| compound | theory | remark | predicted band gap Eg excluding band-tail states [eV] |
|---|---|---|---|
| amorphous As55Mg6Te32S7 | ML-r2SCAN+D3 | a learned potential made the glass | 1.20 |